Machine-learning estimates, not calculations

{"compound": "m-O₂Zr", "system": "complex of a strontium-for-zirconium substitution and carbon in an interstitial position", "method": "ML-estimated HSE06", "association energy for Sr_Zr (q = -2) + Cᵢ (q = -1) ⇌ (Sr_Zr-Cᵢ) (q = -3) (energy cost of separating the pair) [eV]": 0.03}
{"compound": "GaN", "system": "complex of a silver-for-gallium substitution and a germanium-for-gallium substitution", "method": "ML-estimated HSE06", "association energy for Ag_Ga (q = -1) + Ge_Ga (q = +1) ⇌ (Ag_Ga-Ge_Ga) (q = 0) (energy cost of separating the pair) [eV]": 0.63}
{"compound": "monoclinic HfO₂", "space_group": "P2₁/c", "system": "complex of a barium-for-hafnium substitution and cobalt in an interstitial position", "method": "surrogate HSE06", "association energy for Ba_Hf (q = -2) + Coᵢ (q = +1) ⇌ (Ba_Hf-Coᵢ) (q = -1) (energy cost of separating the pair) [eV]": 0.84}
{"compound": "Si", "system": "complex of oxygen on a lattice site and nickel in an interstitial position", "method": "surrogate HSE06", "association energy for Fermi energy at the valence band edge (energy cost of separating the pair) [eV]": 0.46}